At the ML-r2SCAN with HSE06's shift level, Ge36As21Te31Se12 glass (remark: a learned potential made the glass; this method failed a lab check) shows a predicted Tauc gap of 0.58 eV.